| Formula | Space group | Functional | Remark | Result |
|---|---|---|---|---|
| amorphous titanium hafnium germanium oxide (Hf/(Ti+Hf+Ge) = 0.32, Ge/(Ti+Hf+Ge) = 0.05) | - | ML-r²SCAN+rVV10 | a learned potential made the glass | dens. 5.8 g/cm³ |
| Cs5Er10Pa5Si8S12 | C2/m | ML-DFT (r2SCAN) | - | enthalpy of formation -1.5 eV per atom |